Learned estimates of DFT results for known or invented materials (not first-principles results):

1. AlF4NbO4Zn2 (P1, triclinic): ML-r2SCAN meta-GGA predicted E_gap 3.8 eV